Surrogate-model predictions

When the nearest-neighbour pair of one Bi atom in place of a host C atom and N at a site normally held by C in 4H-SiC is calculated with ML-HSE06 (remark: shallow levels aren't counted), the ε(+2/0) above the valence band maximum is 2.14 eV. When a complex of Zn occupying one Mo site and Mn at an interstitial site at nearest-neighbour separation in 2H-MoS2 is calculated with ML-HSE06 (remark: shallow levels aren't counted), the thermodynamic 0/-1 level above the valence band is 0.56 eV. We ran ML-HSE06 on the Re_Ti-Mn_i complex in rutile TiO2 (remark: shallow levels aren't counted) and found that its ε(+2/+1) above the valence band maximum is 2.75 eV. When one K atom in an interstitial position adjacent to the Na interstitial in monoclinic HfO2 is calculated with ML-estimated HSE06 (remark: shallow levels aren't counted), the transition level for +2/0 relative to the VBM is 5.16 eV. We ran ML-HSE06 on interstitial Cu next to interstitial F in alpha-quartz SiO2 in P3221 (remark: shallow levels aren't counted) and found that its 0/-2 level relative to the VBM is 6.74 eV. When a nearest-neighbor pair of Li substituting for In and Ca on the In site in zinc-blende InP is calculated with estimated HSE06 (remark: shallow levels aren't counted), the ε(0/-1) referenced to the valence band edge is 0.17 eV. We ran surrogate HSE06 on B on Al's site next to I on N's site in wurtzite AlN (remark: shallow levels aren't counted) and found that its ε(0/-1) referenced to the valence band edge is 5.4 eV. When Se on Si's site next to interstitial vanadium (V, which isn't a vacancy) in diamond cubic Si in Fd-3m is calculated with ML-estimated HSE06 (remark: shallow levels aren't counted), the E(+2/+1) - E$_{VBM}$ is 0.12 eV.